formula & symmetry & case & functional & activation energy for migration [eV] \\
\hline
C9H13NO4 & Cc & N_i diffusion, ion charge: 2, path: the easiest & ML-r2SCAN on a learned potential's paths & 0.76 \\
Ti2SbTe2 & P63/mmc & Ti_i diffusion, path: the easiest & ML-r2SCAN+rVV10 on a learned potential's paths & 1.00 \\
bcc arsenic & - & As_i diffusion, path: the easiest & ML-r2SCAN on a learned potential's paths & 0.06 \\
La4Ir2Se & R-3m & Va_La migration, path: the easiest & ML-r2SCAN on a learned potential's paths & 1.18 \\
Gd2Al & Pnma & Gd_i diffusion, path: the easiest & ML-r2SCAN on a learned potential's paths & 0.31 \\
strontium metasilicate & Imma & Va_O migration, ion charge: -2, path: the easiest & ML-r2SCAN on a learned potential's paths & 0.68 \\
Y15IrSi16 & Cmm2 & Y_i diffusion, path: the easiest & ML-r2SCAN on a learned potential's paths & 1.10 \\
KBO2 & R-3c & K migration by the interstitial mechanism, charge: 1, path: the easiest & ML-HSE06 on a learned potential's paths & 0.22 \\
Ga3ScP4 & I-42m & Sc_i diffusion, ion charge: 3, path: the easiest & ML-HSE06 on a learned potential's paths & 1.09 \\
Bi3GeSe6 & R3 & Va_Se migration, path: the easiest & ML-r2SCAN+rVV10 on a learned potential's paths & 0.76 \\
ScHfSe3 & C2/m & Va_Se migration, path: the easiest & ML-r2SCAN on a learned potential's paths & 1.79 \\
LiNbSi2O6 & C2/c & Li_i diffusion, ion charge: 1, path: the easiest & ML-HSE06 on a learned potential's paths & 0.64 \\
Zn3SnO & Pm-3m & O_i diffusion, path: the easiest & ML-r2SCAN+rVV10 on a learned potential's paths & 0.58 \\
CsErSe2 & P63/mmc & Cs migration by the vacancy mechanism, charge: 1, path: the easiest & ML-r2SCAN+rVV10 on a learned potential's paths & 0.50 \\
Zn2SnGe17S5 & R-3 & Ge migration by the vacancy mechanism, charge: 2, path: the easiest & ML-HSE06 on a learned potential's paths & 0.63 \\
Y7In4AgGe8Rh20 & P63/mmc & Va_Ge migration, path: the easiest & ML-r2SCAN on a learned potential's paths & 1.91 \\
strontium yttrate & Pnma & Va_Sr migration, ion charge: 2, path: the easiest & ML-r2SCAN on a learned potential's paths & 0.90 \\
Sr2InAlO5 & P63/mmc & Sr migration by the interstitial mechanism, charge: 2, path: the easiest & ML-r2SCAN on a learned potential's paths & 0.55 \\
Sr3SnO5 & Imma & Va_O migration, ion charge: -2, path: the easiest & ML-HSE06 on a learned potential's paths & 0.58 \\
ScAl2Bi2 & P-3m1 & Al migration by the interstitial mechanism, path: the easiest & ML-r2SCAN on a learned potential's paths & 0.45 \\
Li5MnN2 & Pmmm & Va_Mn migration, path: the easiest & ML-r2SCAN on a learned potential's paths & 1.43 \\
ZnGa2O4 & Fd-3m & Zn migration by the interstitial mechanism, charge: 2, path: the easiest & ML-r2SCAN on a learned potential's paths & 0.25 \\
Sr3Sc2O5S & P4/mmm & Va_Sr migration, ion charge: 2, path: the easiest & ML-r2SCAN on a learned potential's paths & 1.62 \\
La3Y14Tm7N24 & P-1 & Tm migration by the vacancy mechanism, charge: 3, path: the easiest & ML-r2SCAN on a learned potential's paths & 3.24 \\